a-Hf0.59Si0.28Bi0.13Ox / ML-r2SCAN+rVV10 (remark: a learned potential made the glass) / volumetric mass density 7.31 g/cm³
ScSiTe3 (P-31m), neutral Si vacancy, Si-rich / ML-r2SCAN+rVV10 / formation energy E_f 2.19 eV
Mg4 N5 Sc1 (Immm) / ML-r2SCAN, quasi-harmonic to first order / αV/3 at 300 K (r2SCAN) 11.1 ppm/K
(101)-oriented Ba1 Ge2 Lu1 Se1 Y1 surface (Pmmn) / ML-r2SCAN+rVV10 / vacuum work function 3.03 eV
(31-1)-oriented Co1 Cu1 S2 surface (P21/m) / ML-r2SCAN meta-GGA / VBM depth below vacuum 5.40 eV
La3Lu3Cr2O12 (R3c), at 300 K / ML-r2SCAN+U / isotopically pure lattice thermal conductivity 2.75 W/mK
Ba2InSn6 (P-3m1) / ML-r2SCAN meta-GGA / formation energy from the elements -0.41 eV atom⁻¹
(001)-oriented Ho1 In1 S3 surface (I41/amd) / ML-r2SCAN+rVV10 (remark: 4f levels left out) / VBM depth below vacuum 6.26 eV
junction between β-Al0.25In0.25Ga1.5O3 and β-Ga0.75Al1.25O3 grown on β-In0.25Ga1.75O3(010) / an ML model of a dielectric-dependent hybrid+SOC (remark: this method failed a lab check) / valence band lineup (β-Al0.25In0.25Ga1.5O3 measured from β-Al1.25Ga0.75O3) 0.07 eV
Ag1 B7 K7 N1 O24 Sr7 (P-1) / ML-r2SCAN+rVV10 / predicted Eg 1.59 eV
(100)-oriented Ir1 O5 Ta1 surface (P2/m) / ML-r2SCAN meta-GGA / adsorption energy of CO calculated with the r²SCAN functional -1.18 eV
As2 Ni4 O9 (P21), Ni self-interstitial / ML-r2SCAN with HSE06 band edges (remark: further charges may be stable) / (1+/0) thermodynamic transition level above the valence band edge 2.78 eV
Ge1 In3 Sc4 (Pmm2) / ML-r2SCAN meta-GGA / bulk modulus K 74 GPa
amorphous Y49Hf26Al25 oxide / ML-r2SCAN with HSE06's shift (remark: a learned potential made the glass; this method failed a lab check) / predicted optical band gap (Tauc) 5.62 eV
Cr3Nb on amorphous ZrO2 / ML-r2SCAN meta-GGA (remark: a learned potential made the glass; this method failed a lab check) / effective metal work function 4.01 eV
Mo (Im-3m), dilute Ti solute / ML-r2SCAN meta-GGA / enthalpy of solution from the pure element -0.98 eV
Co–Ta–Si amorphous alloy (66 at.% Co, 21 at.% Ta and 13 at.% Si) / ML-r2SCAN meta-GGA (remark: a learned potential made the glass) / volumetric mass density 10.95 g/cm³
strontium metaphosphate (Amm2) / ML-r2SCAN meta-GGA / formation energy from the elements -2.67 eV atom⁻¹
amorphous Ti91Sc9 oxide / ML-r2SCAN meta-GGA (remark: a learned potential made the glass) / static relative permittivity 31.1
Cl2 I1 Si1 (P-1) / ML-r2SCAN meta-GGA / shear modulus of elasticity 3.60 GPa
(0001)-oriented Na1 O2 Sc1 surface (R-3m) / ML-r2SCAN meta-GGA / VBM depth below vacuum 2.32 eV
(10-1)-oriented Ba2 O6 Sn1 Ti1 surface (P2/c) / ML-r2SCAN meta-GGA / γ_surf 1.12 J m-2
Ba1 In3 Mn1 (Pm-3m) / ML-r2SCAN meta-GGA / direction-averaged coefficient of linear thermal expansion (CLTE) at 300 K 16.9 ppm/K
junction between GaSb0.625P0.375 and indium phosphide grown on Zn0.125Cd0.875Se(001) / ML-HSE06+SOC (remark: this method failed a lab check) / conduction band lineup (InP measured from GaP0.375Sb0.625) -0.27 eV